Surrogate-model predictions for materials that may not exist (not calculations):

Formula  Functional  Remark  Density [g/cm³]
a-(SiO₂)₀.₆₂(WO₃)₀.₂₄(ZrO₂)₀.₁₄  ML-r2SCAN+rVV10  a learned potential made the glass  3.55
a-(Al₂O₃)₀.₆₉₆(SrO)₀.₂₆₁(B₂O₃)₀.₀₄₃  ML-r2SCAN+rVV10  a learned potential made the glass  3.26
a-(SiO₂)₀.₅₉₂(B₂O₃)₀.₂₄₆(P₂O₅)₀.₁₆₂  ML-r2SCAN+rVV10  a learned potential made the glass  2.20
amorphous Si66Al25B9 oxynitride with 49% N  ML-r2SCAN+rVV10  a learned potential made the glass  2.78
amorphous Fe₆₂Co₂₀B₁₈ alloy  ML-DFT (r2SCAN)  a learned potential made the glass  7.62
amorphous Sn62S25Si13  ML-r2SCAN+rVV10  a learned potential made the glass  4.90
a-Ge₁₇Te₂₁Se₆₂  ML-r2SCAN+rVV10  a learned potential made the glass  4.57
amorphous Zr₅₄Ta₄₆ alloy  ML-DFT (r2SCAN)  a learned potential made the glass  10.50
a-(HfO₂)₀.₅₃₂(MgO)₀.₂₉₈(La₂O₃)₀.₀₆₄(SrO)₀.₁₀₆  ML-r2SCAN+rVV10  a learned potential made the glass  7.14
amorphous Zn49Ge31Mo20 oxide  ML-r2SCAN+rVV10  a learned potential made the glass  5.16
a-La₀.₅₅Al₀.₄₅O₀.₉₁₃N₀.₃₉₁  ML-r2SCAN+rVV10  a learned potential made the glass  5.19
amorphous Sb20W21S59  ML-r2SCAN+rVV10  a learned potential made the glass  5.31
amorphous Si82Al18 oxynitride with 81% N  ML-r2SCAN+rVV10  a learned potential made the glass  2.99
amorphous Cu₆₅W₃₅ alloy  ML-DFT (r2SCAN)  a learned potential made the glass  13.11
a-Ge₃₆Te₄₅Se₁₉  ML-r2SCAN+rVV10  a learned potential made the glass  5.10
amorphous Ga54Sc32P14 oxide  ML-r2SCAN+rVV10  a learned potential made the glass  4.26